PbAl2O5 [Cmcm] by ML-r2SCANh → ΔEf -2.32 eV atom⁻¹